Estimates, from a fitted model

For each compound: ML-estimated highest phonon frequency [cm⁻¹]; ML-estimated elastic modulus E [GPa]; ML-estimated θ_D [K]; ML-estimated formation enthalpy [eV/atom]; ML-estimated thermal conductivity [W/(cm K)]
GaIn4Li3O9: 649 142 440 -2.0 0.0448
Mn2CaAs2H2O9 [P21/c]: 1681 91 420 -1.9 0.0200
C6Ce: 1521 246 520 -0.13 0.283
AgO8W2Zn: 922 112 310 -1.9 0.0198
CrAgTe2: 230 48.4 140 -0.32 0.0064
ordered MgSb0.5P1.5: 418 60 320 -0.45 0.0445
La2Li0.23Cu0.77O4: 668 155 380 -3.0 0.0274
B5HgKO9: 1557 58 340 -2.4 0.0276
HgIn2O4: 618 115 300 -1.5 0.067
BeGa1.9718Al0.0199Cr0.0067Fe0.0016O4: 879 261 660 -2.5 0.107
ErNa3O7Si2: 1008 106 480 -3.0 0.0206
Sr2AgSi3: 396 98 340 -0.49 0.0199
LaGe2Pt: 226 121 280 -0.9 0.151
Mo0.4Cr4.6B3: 742 444 770 -0.34 0.271
H6Na2Re: 1882 36.1 310 -0.18 0.0252
Sr1.92Ba0.08Fe0.97Te0.89O6: 759 176 450 -2.4 0.0354
OY6: 317 80 260 -1.0 0.0468
HO5VZn2: 2125 90 390 -1.9 0.0222
AlNdO: 462 133 380 -2.2 0.134
rubidium hexabromoplatinate: 238 17.8 120 -1.2 0.0065
Fe2LaO8PSr: 1042 131 430 -2.7 0.0281
Zn2CuO4: 635 121 420 -1.2 0.0475
I6Rb2W: 191 14.9 99 -0.9 0.0063
GeIn4Te3: 164 50 170 -0.30 0.0298